Machine-learning estimates, not calculations

According to ML-predicted r²SCAN+rVV10, Cmcm SrSn(010) on top of P4/nmm TaMoN(001) has a work of separation of 0.96 J/m².

At the ML-predicted r²SCAN+rVV10 level, P6_3mc ZnS(0001)B on top of P-3m1 SnS2(0001) shows a work of separation of 0.12 J/m².